{"compound": "NaDyO2 (0001) surface", "space_group": "R-3m, no. 166", "method": "ML-r2SCAN+rVV10", "surface energy per unit area [J m-2]": 1.03}
{"compound": "LiAuSe2 (11-1) surface", "space_group": "C2/m, no. 12", "method": "ML-r2SCAN+rVV10", "surface energy per unit area [J m-2]": 0.35}
{"compound": "Cu4NiGa (112) surface", "space_group": "I422, no. 97", "method": "ML-r2SCAN meta-GGA", "surface energy per unit area [J m-2]": 1.56}
{"compound": "Sc4Cu3Al (111) surface", "space_group": "P4/mmm, no. 123", "method": "ML-r2SCAN meta-GGA", "surface energy per unit area [J m-2]": 1.54}
{"compound": "V2O5 (vanadium(V) oxide)", "space_group": "Cmcm, no. 63", "system": "(011) slab", "method": "ML-r2SCAN meta-GGA", "surface energy per unit area [J m-2]": 0.29}
{"compound": "NbGaSi (100) surface", "space_group": "Fdd2, no. 43", "method": "ML-r2SCAN meta-GGA", "surface energy per unit area [J m-2]": 1.96}
{"compound": "CaY2Pt3 (010) surface", "space_group": "Cm, no. 8", "method": "ML-r2SCAN meta-GGA", "surface energy per unit area [J m-2]": 1.11}
{"compound": "Tl6VF12 (10-11) surface", "space_group": "R-3, no. 148", "method": "ML-r2SCAN meta-GGA", "surface energy per unit area [J m-2]": 0.13}
{"compound": "AcMnN2 (010) surface", "space_group": "Pmmn, no. 59", "method": "ML-r2SCAN meta-GGA", "surface energy per unit area [J m-2]": 1.14}
{"compound": "SrPt4Bi12 (100) surface", "space_group": "Im-3, no. 204", "method": "ML-r2SCAN+rVV10", "surface energy per unit area [J m-2]": 0.63}
{"compound": "ThCu2O", "space_group": "P63/mmc", "system": "(10-13) surface", "method": "ML-r2SCAN meta-GGA", "surface energy per unit area [J m-2]": 1.13}
{"compound": "Ba2YbSbO6 (100) surface", "space_group": "Fm-3m, no. 225", "method": "ML-r2SCAN meta-GGA", "surface energy per unit area [J m-2]": 1.20}